Formula & Method & Remark & Result \\
\hline
Sn(100) on NbSi2(11−21) (C40 structure) & ML-r2SCAN+rVV10 & this method failed a lab check & separation work 1.74 J m⁻² \\
Nb3Ir in contact with Si(110) & ML-r2SCAN with HSE06 band edges & this method failed a lab check & electron injection barrier 0.45 eV \\